Neural-network predictions for possibly hypothetical materials (not first-principles results)

Crystal & Space group & Case & Method & Remark & Result \\
\hline
NaScSe$_{2}$ (sodium scandium selenide) & P6$_{3}$ & - & ML-r²SCAN+rVV10 & - & frequency of the highest longitudinal optical (LO) mode at the Γ point 301 cm^-1 \\
Hf-Cu-Rh compound Hf$_{3}$Cu$_{2}$Rh & P4/mmm & - & ML-r²SCAN & - & spectral width of the hyperbolic regime 0.000 eV \\
strontium pyroniobate & C2/m & - & ML-r²SCAN+SOC & - & CB spin splitting 0.0 meV \\
AgSnSbTe$_{3}$ & P2$_{1}$/m & - & ML-r²SCAN+rVV10 shifted to the HSE06 gap & - & direct absorption onset at α = 1 μm⁻¹ 0.98 eV \\
Cs$_{2}$Rb$_{4}$Sb$_{3}$Br$_{15}$ & R3 & - & ML-r²SCAN+rVV10 shifted to the HSE06 gap & - & direct absorption onset at α = 1 μm⁻¹ 2.80 eV \\
Na$_{3}$Cr$_{12}$CuNi$_{8}$S$_{32}$ & Pmma & - & ML-r²SCAN & - & longitudinal sound velocity 5.11 km s⁻¹ \\
TlInP2S7 & C2 & - & ML-r²SCAN+rVV10 & - & density 3.72 g/cm^3 \\
Cu$_{4}$WO$_{5}$ (copper tungsten oxide) & I$\bar{4}$ & - & ML-r²SCAN & - & E$_{ZPE}$ 55.3 meV/atom \\
Li$_{2}$BeSnTe$_{4}$ (lithium beryllium tin telluride) & I$\bar{4}$ & - & ML-HSEsol & - & estimated smallest direct band-gap energy E$_{g}$,dir 2.08 eV \\
Ag2AlBSe4 & I-4 & (101) surface, from the bulk band edges & ML-r²SCAN & - & electron affinity (EA) 3.85 eV \\
bismuth(III) arsenate & Pbcn & substitutional F on the O site & ML-HSE06 & further charges may be stable & (+1/0) level's depth below the conduction band minimum 1.50 eV \\
CsCu2TaSe4 & Ama2 & - & ML-r²SCAN & - & hydrostatic pressure coefficient of the energy gap -29 meV/GPa \\